Machine-learning estimates for possibly hypothetical materials

lithium orthothiosilicate (Pnma, orthorhombic); ML-r²SCAN (remark: without LO-TO splitting); maximum zone-center phonon frequency (no LO-TO splitting): 578 cm^-1
Mg3Al4N6 (P-3m1, trigonal), (0001) face; ML-r²SCAN; surface energy: 0.72 J/m^2